Rough figures, taken from calculations and perturbed at random

formula	symmetry	case	functional	(0/-1) level measured from the valence band maximum [eV]
α-Al2O3	R-3c	Ti replacing an Al atom	approximate HSE06	6.44